Machine-learning estimates, not calculations

4H-SiC, In atom at an interstitial site in the +3 charge state by surrogate HSE06 => migration enthalpy 2.28 eV